{"compound": "LiY₄Al₄IrRh₃", "space_group": "P6₃/mmc", "method": "ML-r2SCAN meta-GGA", "interband ε2 (1.25 eV)": 27.5}
{"compound": "Ba₆In₅Sn", "space_group": "Immm", "method": "ML-r2SCAN meta-GGA", "interband ε2 (1.25 eV)": 24.6}
{"compound": "Li₂RhNi", "space_group": "P2/m", "method": "ML-r2SCAN meta-GGA", "interband ε2 (1.25 eV)": 26.9}
{"compound": "NbPd₄Au₃", "space_group": "I4/mmm", "method": "ML-r2SCAN meta-GGA", "interband ε2 (1.25 eV)": 42.9}
{"compound": "ZrSc₆Ni₃Sb₄Se₅", "space_group": "C2/m", "method": "ML-r2SCAN meta-GGA", "interband ε2 (1.25 eV)": 14.3}
{"compound": "ordered Mg₀.₅Zn₀.₅As", "space_group": "C2/m", "method": "ML-r2SCAN+rVV10", "interband ε2 (1.25 eV)": 5.65}
{"compound": "Mg₂Rh₃Ru", "space_group": "Cmmm", "method": "ML-r2SCAN meta-GGA", "interband ε2 (1.25 eV)": 49.4}
{"compound": "Ge₂SeS₂", "space_group": "Immm", "method": "ML-r2SCAN meta-GGA", "interband ε2 (1.25 eV)": 5.20}